Output of a DFT surrogate for possibly hypothetical materials

[ML-r2SCAN] largely disordered Rh3Ir on amorphous SiO2 (remark: a learned potential made the glass; this method failed a lab check): effective work function = 4.83 eV
[ML-r2SCAN] crystalline Mo3WC4 electrode on Al2O3 (remark: a learned potential made the glass; this method failed a lab check): effective work function = 4.23 eV
[ML-r2SCAN] Pb3Zn electrode on ZrO2 (remark: a learned potential made the glass; this method failed a lab check): effective work function = 4.09 eV
[ML-r2SCAN] NiPt electrode on ZrO2, with 2 interfacial O atoms per nm² (remark: a learned potential made the glass; this method failed a lab check): effective work function = 5.10 eV
[ML-r2SCAN] crystalline Ru3Nb electrode on SiO2 (remark: a learned potential made the glass; this method failed a lab check): effective work function = 4.37 eV
[ML-r2SCAN] crystalline NbTlC2 electrode on SiO2 (remark: a learned potential made the glass; this method failed a lab check): effective work function = 3.96 eV
[ML-r2SCAN] SrZr on amorphous ZrO2 (remark: a learned potential made the glass; this method failed a lab check): effective work function = 3.56 eV
[ML-r2SCAN] CdLu electrode on Al2O3 (remark: a learned potential made the glass; this method failed a lab check): effective work function = 3.41 eV
[ML-r2SCAN] crystalline Nb3Ca electrode on SiO2 (remark: a learned potential made the glass; this method failed a lab check): effective work function = 3.13 eV
[ML-r2SCAN] La3Pb electrode on HfO2 (remark: a learned potential made the glass; this method failed a lab check): effective work function = 3.26 eV
[ML-r2SCAN] W3Cu electrode on SiO2 (remark: a learned potential made the glass; this method failed a lab check): effective work function = 4.10 eV
[ML-r2SCAN] CaV on amorphous ZrO2 (remark: a learned potential made the glass; this method failed a lab check): effective work function = 3.55 eV
[ML-r2SCAN] V3W electrode on HfO2 (remark: a learned potential made the glass; this method failed a lab check): effective work function = 3.77 eV
[ML-r2SCAN] GaSi3 electrode on HfO2 (remark: a learned potential made the glass; this method failed a lab check): effective work function = 3.69 eV
[ML-r2SCAN] Pt3Be on amorphous HfO2 with 2 O/nm² between them (remark: a learned potential made the glass; this method failed a lab check): effective work function = 5.22 eV
[ML-r2SCAN] LuPd electrode on ZrO2 (remark: a learned potential made the glass; this method failed a lab check): effective work function = 3.62 eV
[ML-r2SCAN] W3Tc electrode on HfO2 (remark: a learned potential made the glass; this method failed a lab check): effective work function = 3.91 eV
[ML-r2SCAN] Rh3Fe on amorphous ZrO2 with 7 O/nm² between them (remark: a learned potential made the glass; this method failed a lab check): effective work function = 5.57 eV
[ML-r2SCAN] FeNi on amorphous SiO2 (remark: a learned potential made the glass; this method failed a lab check): effective work function = 4.28 eV
[ML-r2SCAN] Tc3Fe electrode on SiO2 (remark: a learned potential made the glass; this method failed a lab check): effective work function = 4.21 eV
[ML-r2SCAN] CaMn electrode on Al2O3 (remark: a learned potential made the glass; this method failed a lab check): effective work function = 3.27 eV
[ML-r2SCAN] PbW electrode on SiO2 (remark: a learned potential made the glass; this method failed a lab check): effective work function = 3.99 eV
[ML-r2SCAN] largely disordered Ni3Zr on amorphous HfO2 with 4.5 O/nm² between them (remark: a learned potential made the glass; this method failed a lab check): effective work function = 4.12 eV
[ML-r2SCAN] crystalline IrW electrode on Al2O3, with 4.5 interfacial O atoms per nm² (remark: a learned potential made the glass; this method failed a lab check): effective work function = 5.18 eV